Surrogate-model predictions (not first-principles results):

compound  symmetry  functional  polaron effective mass m*_p (electron) [m₀]
YAuSe2  P-421m  ML-r²SCAN+rVV10 and r²SCAN  0.194